AgZnInSe$_3$ (Cm) by ML-r²SCAN and r²SCAN+rVV10 → high-frequency relative permittivity 7.72
Dion–Jacobson RbSr$_2$Ta$_3$O$_{10}$ by ML-hybrid DFT (HSE06) → high-frequency relative permittivity 3.69
BeIn2GeN4 (I-42m) by ML-DFT (r2SCAN) → high-frequency relative permittivity 6.33
HoIn2HS4 (P-1) by ML-hybrid DFT (HSE06) → high-frequency relative permittivity 6.41
Nd3SbTe2Se2 (Cc) by ML-r²SCANh → high-frequency relative permittivity 11.1
Ba2BeSn3Te6O3 (P1) by ML-DFT (r2SCAN) → high-frequency relative permittivity 7.19
Li$_3$BiTe$_3$ (R$\bar{3}$) by ML-DFT (r2SCAN) → high-frequency relative permittivity 8.5
Sn$_9$Hg$_3$Ir$_6$Se$_{10}$S$_2$ (Fmm2) by ML-r²SCANh → high-frequency relative permittivity 14.6